Calculated results with some random noise added

At the approximate HSE level, N on O's site next to a vacancy of O in rhombohedral LaAlO3 in R-3c shows an E(-1/0) - E_VBM of 3.81 eV.
At the approximate HSE level, a complex of N incorporated on the O sublattice and Sr incorporated on the La sublattice (N_O–Sr_La) in hexagonal La₂O₃ (remark: the host may rearrange around N_O–Sr_La(+2); the host may rearrange around N_O–Sr_La(+1)) shows an E(+1/+2) - E_VBM of 2.47 eV.
According to approximate HSE, Mg on Ga's site in wurtzite GaN in P63mc has an E(-1/0) - E_VBM of -0.12 eV.
At the approximate HSE level, a vacancy of N next to a vacancy of Si in beta-Si3N4 in P63/m (remark: v_N–v_Si(-4) may not be converged; at or just beyond a band edge in HSE06) shows an E(-4/-3) - E_VBM of 6.44 eV.
According to approximate HSE, Hf on In's site next to interstitial O in InGaZnO4 in P2/m (an ordered alloy) has an E(+1/+2) - E_VBM of 0.6 eV.
At the approximate HSE level, a complex of C incorporated on the B sublattice and O incorporated on the N sublattice (C_B–O_N) in hexagonal BN shows an E(-1/0) - E_VBM of 5.09 eV.
At the approximate HSE level, a complex of N incorporated on the O sublattice and N incorporated on the O sublattice (N_O–N_O) in monoclinic Ga₂O₃ shows an E(0/+2) - E_VBM of 2.18 eV.
According to approximate HSE, C on N's site next to Sc on Al's site in wurtzite AlN in P63mc (remark: C_N–Sc_Al(+4) may not be converged) has an E(+3/+4) - E_VBM of 0.64 eV.
According to approximate HSE, a complex of N incorporated on the O sublattice and P incorporated on the Si sublattice (N_O–P_Si) in zircon-type ZrSiO₄ (remark: N_O–P_Si(+5) may not be converged; the host may rearrange around N_O–P_Si(+3); the host may rearrange around N_O–P_Si(+5)) has an E(+3/+5) - E_VBM of 0.91 eV.
According to approximate HSE, a complex of W incorporated on the Hf sublattice and an O vacancy (W_Hf–V_O) in ordered Hf₀.₅Zr₀.₅O₂ in Pc, No. 7 (ordered alloy) (remark: some electrons of W_Hf–v_O(-3) may be the host's own; some electrons of W_Hf–v_O(-4) may be the host's own) has an E(-4/-3) - E_VBM of 5.25 eV.
According to approximate HSE, a complex of P incorporated on the Te sublattice and a Zn vacancy (P_Te–V_Zn) in ZnTe in F4̄3m, No. 216 (remark: P_Te–v_Zn can rearrange into a lower defect) has an E(-2/-1) - E_VBM of 0.45 eV.
At the approximate HSE level, a complex of Sb incorporated on the Ge sublattice and a Ge vacancy (Sb_Ge–V_Ge) in rutile GeO₂ in P4₂/mnm, No. 136 (remark: the host may rearrange around Sb_Ge–v_Ge(+1); the host may rearrange around Sb_Ge–v_Ge(0)) shows an E(0/+1) - E_VBM of 1.34 eV.
According to approximate HSE, Hf on Al's site next to Zr on Al's site in alpha-Al2O3 in R-3c has an E(-1/0) - E_VBM of 6.31 eV.
According to approximate HSE, C on As's site next to C on As's site in CuAu-I ordered InGaAs2 in P-4m2 (an ordered alloy) has an E(-2/+2) - E_VBM of 0.6 eV.
According to approximate HSE, a complex of Ga incorporated on the Sn sublattice and In incorporated on the Sn sublattice (Ga_Sn–In_Sn) in rutile SnO₂ (remark: the host may rearrange around Ga_Sn–In_Sn(0)) has an E(-1/0) - E_VBM of 0.57 eV.
According to approximate HSE, Si on C's site next to Sn on C's site in C in Fd-3m (remark: Si_C–Sn_C(-2) may not be converged) has an E(-2/0) - E_VBM of 4.77 eV.